Properties predicted by machine learning for known or invented materials (not calculations).

When the (001) Sn9Sb6RhSe2 surface (space group P1) is calculated with ML-RPBE, the DFT-RPBE OH adsorption energy is 0.17 eV. When the (011) surface of Y4GaSe2S (space group P2/m) is calculated with ML-RPBE, the DFT-RPBE COOH adsorption energy is -1.55 eV. We ran ML-RPBE on the (100) surface of Pd3Ge2S2 (space group I213) and found that its DFT-RPBE OH adsorption energy is 0.14 eV. When the (001) surface of TaVGe (space group P4/nmm) is calculated with an ML model of the study of adsorption in HSE06 (starting from r2SCAN's structures), the DFT-HSE06 adsorption energy of atomic oxygen is -0.75 eV. When the (201) surface of Zr3OCl (space group C2/m) is calculated with ML-RPBE, the hydrogen adsorption energy calculated with the RPBE functional is -0.83 eV. We ran ML-r²SCAN on the (001) surface of Li8Zn5Ga5Fe12 (space group Pm) and found that its energy of adsorption of OOH (r²SCAN meta-GGA) is 2.25 eV. When the (10-10) Zr5NaSb3 surface (space group P63/mcm) is calculated with ML-RPBE, the oxygen adsorption energy calculated with the RPBE functional is -2.69 eV. We ran ML-RPBE on the (10-14) U3Co9Ir4 surface (space group R3m) and found that its sulfur adsorption energy calculated with the RPBE functional is -2.42 eV. When the (151) MgAg3Rh surface (space group Cmcm) is calculated with ML-r²SCAN, the energy of adsorption of NH3 (r²SCAN meta-GGA) is -0.85 eV. When the (131) surface of Ta2Be3 (space group Cmcm) is calculated with ML-RPBE, the oxygen adsorption energy calculated with the RPBE functional is -2.42 eV. We ran ML-r²SCAN on the (111) MgNbIr2 surface (space group P4/mmm) and found that its meta-GGA (r2SCAN) adsorption energy for *H is -0.89 eV. When the (10-10) TiTaGaC surface (space group P-6m2) is calculated with an ML model of the study of adsorption in HSE06 (starting from r2SCAN's structures), the DFT-HSE06 adsorption energy of atomic hydrogen is -0.62 eV. When the (100) Sr5Ag2N4 surface (space group P4/ncc) is calculated with ML-RPBE, the nitrogen adsorption energy calculated with the RPBE functional is 0.58 eV. When the (101) Ti4ZnFe2Sn surface (space group P4/mmm) is calculated with ML-RPBE, the oxygen adsorption energy calculated with the RPBE functional is -2.42 eV. We ran ML-r²SCAN on the (001) surface of Hf4NiSc3 (space group Pmmm) and found that its energy of adsorption of OH (r²SCAN meta-GGA) is -2.63 eV. We ran ML-RPBE on the (102) Pt2SiS2 surface (space group P21) and found that its hydrogen adsorption energy calculated with the RPBE functional is -0.37 eV.